monoclinic Mn6As4P2O27 (C2/c); ML-r2SCAN+U; effective hole mass: 9.1 mₑ